Predictions of a model fitted to DFT

We ran ML-HSE06 with spin–orbit coupling on an Al0.75Ga0.25As/AlAs0.0625P0.9375 heterostructure, strained to GaAs0.25P0.75 (110) (remark: this method failed a lab check) and found that its valence band discontinuity ΔE_v (positive if higher in the first layer) is 0.83 eV.
When an In0.625Al0.25Ga0.125As/In0.25Al0.6875Ga0.0625As heterostructure, strained to Si0.25Ge0.75 (001) is calculated with ML-HSE06 with spin–orbit coupling (remark: this method failed a lab check), the valence band discontinuity ΔE_v (positive if higher in the first layer) is 0.35 eV.